{"formula": "triclinic Bi3Mn3HSe6Br2", "sg": "P1", "xc": "ML-r2SCAN+rVV10", "mean electron mass [electron masses]": 0.50}
{"formula": "Sc4Fe3NiTeO10", "sg": "P21", "xc": "ML-r2SCAN+U", "mean electron mass [electron masses]": 8.8}
{"formula": "trigonal TiYSbO6", "sg": "P312", "xc": "ML-r²SCAN", "mean electron mass [electron masses]": 1.22}
{"formula": "monoclinic strontium tin lead selenide (SrSn2PbSe4)", "sg": "P2/m", "xc": "ML-r2SCAN+rVV10", "mean electron mass [electron masses]": 0.169}
{"formula": "CaSO4", "sg": "Pmn21", "xc": "ML-r²SCAN", "mean electron mass [electron masses]": 0.55}
{"formula": "BaAgPuTe3", "sg": "Cmcm", "xc": "ML-r2SCAN+rVV10", "mean electron mass [electron masses]": 6.2}
{"formula": "Fr6Sc3Ag3Os2Br12Cl22", "sg": "Fm-3m", "xc": "ML-r2SCAN+rVV10", "mean electron mass [electron masses]": 2.42}
{"formula": "RbK2Cu2F7", "sg": "I4/mmm", "xc": "ML-r2SCAN+U", "mean electron mass [electron masses]": 1.80}
{"formula": "rhombohedral potassium indium sulfide (KInS2)", "sg": "R-3m", "xc": "ML-r²SCAN", "mean electron mass [electron masses]": 0.39}
{"formula": "YScO2Se", "sg": "P4mm", "xc": "ML-r²SCAN", "mean electron mass [electron masses]": 1.05}
{"formula": "Pa2Bi3Pb7BrO19", "sg": "P63/m", "xc": "ML-r²SCAN", "mean electron mass [electron masses]": 1.79}
{"formula": "Sr2BaO3", "sg": "P-3m1", "xc": "ML-r²SCAN", "mean electron mass [electron masses]": 0.56}
{"formula": "orthorhombic AlSc3Na3KF16", "sg": "C2221", "xc": "ML-r²SCAN", "mean electron mass [electron masses]": 21.6}
{"formula": "Ge2W3O13", "sg": "P1", "xc": "ML-r²SCAN", "mean electron mass [electron masses]": 1.60}
{"formula": "Cd2In3IrS6F6", "sg": "C2/m", "xc": "ML-r2SCAN+rVV10", "mean electron mass [electron masses]": 1.50}
{"formula": "monoclinic CaLi4P6O18", "sg": "C2/c", "xc": "ML-r²SCAN", "mean electron mass [electron masses]": 0.59}
{"formula": "monoclinic Rb6LuCuGe6Mo3O27", "sg": "C2/c", "xc": "ML-r2SCAN+U", "mean electron mass [electron masses]": 20.7}
{"formula": "monoclinic Al2K2SeS3", "sg": "C2", "xc": "ML-r²SCAN", "mean electron mass [electron masses]": 0.34}
{"formula": "triclinic C28H32Te4Se2", "sg": "P-1", "xc": "ML-r2SCAN+rVV10", "mean electron mass [electron masses]": 2.44}
{"formula": "orthorhombic PtAg2ICl3", "sg": "Pbcm", "xc": "ML-r2SCAN+rVV10", "mean electron mass [electron masses]": 0.86}
{"formula": "tetragonal Zr2SrBa8Se4O25", "sg": "P-421m", "case": "carriers: electrons", "xc": "ML-HSE06 with spin-orbit coupling where it matters, over all directions", "mean electron mass [electron masses]": 0.65}
{"formula": "In2TiF6", "sg": "C2/m", "xc": "ML-r2SCAN+U+rVV10", "mean electron mass [electron masses]": 6.4}
{"formula": "Ba9SnO10", "sg": "P21", "xc": "ML-r²SCAN", "mean electron mass [electron masses]": 1.39}
{"formula": "rhombohedral C12H14O4Cd", "sg": "R3", "xc": "ML-r2SCAN+rVV10", "mean electron mass [electron masses]": 4.0}
{"formula": "orthorhombic Sr4O3Se", "sg": "Cmmm", "xc": "ML-r2SCAN+rVV10", "mean electron mass [electron masses]": 0.47}
{"formula": "cubic rubidium lithium europium chloride (Rb2LiEuCl6)", "sg": "Fm-3m", "xc": "ML-r2SCAN+rVV10", "mean electron mass [electron masses]": 6.4}
{"formula": "V7Mn4O12", "sg": "P21/c", "xc": "ML-r2SCAN+U", "mean electron mass [electron masses]": 1.60}
{"formula": "Gd4FeSi3SeS13", "sg": "P-1", "xc": "ML-r²SCAN", "mean electron mass [electron masses]": 11.4}
{"formula": "orthorhombic LiSbS2", "sg": "Pnma", "xc": "ML-r²SCAN", "mean electron mass [electron masses]": 0.53}
{"formula": "monoclinic C10H18Br2O2", "sg": "P21", "xc": "ML-r2SCAN+rVV10", "mean electron mass [electron masses]": 3.9}
{"formula": "K4PbGd3O12", "sg": "P21", "xc": "ML-r²SCAN", "mean electron mass [electron masses]": 2.12}
{"formula": "monoclinic lanthanum scandium nitride (LaSc5N6)", "sg": "C2/m", "xc": "ML-r²SCAN", "mean electron mass [electron masses]": 0.28}